Estimates, from a fitted model

Parameter used for FeSn2S5 — ML-estimated photoelectric work function: 4.85 eV
Parameter used for NdP2 — ML-estimated photoelectric work function: 4.87 eV